# Learned estimates of DFT results (not first-principles results)

[ML-DFT-r2SCAN] Y2HfCu4Ge4 [Immm, orthorhombic]: shear modulus = 76 GPa
[ML-DFT-r2SCAN] RbHf2Ge3N7 [Pmn21]: shear modulus = 64 GPa
[ML-DFT-r2SCAN] SbTeS2 [P1, triclinic]: shear modulus = 5 GPa
[ML-r²SCAN+rVV10] Be2GeHfAs4 [C2, monoclinic]: shear modulus = 44 GPa
[ML-r²SCAN+rVV10] C6O2F4 (fluoranil) [P21/c, monoclinic]: shear modulus = 7 GPa
[ML-r²SCAN+rVV10] CsZn4Si2 [R-3m]: shear modulus = 23 GPa
[ML-r²SCAN+rVV10] TlIn3Br4 [Cmmm, orthorhombic]: shear modulus = 8 GPa
[ML-r²SCAN+U+rVV10] CsVF3 [P-1, triclinic]: shear modulus = 17 GPa